Estimates for ideal, clean interfaces

Compound	Functional	Remark	Work of separation (WoS) [J/m²]
Pm$\bar{3}$m ScRh$_3$(110)/Fm$\bar{3}$m Ag(110) junction	surrogate r2SCAN+rVV10	-	3.44
P6/mmm LaGa$_2$(0001)/P4/mmm FeNi(001) junction	surrogate r2SCAN+rVV10	-	3.13
Fm$\bar{3}$m CoSi$_2$(110)/R$\bar{3}$m NaLuS$_2$(10$\bar{1}$4) junction	surrogate r2SCAN+rVV10	this method failed a lab check: work of separation	0.94
Cmcm TaB(001)/Cmcm InVO$_4$(010) junction	surrogate r2SCAN+rVV10	this method failed a lab check: work of separation	2.66